Values estimated by a neural network.

ML-r2SCAN gives the (10-1) surface of CrCoIr8 (P2/m) a WF of 5.00 eV.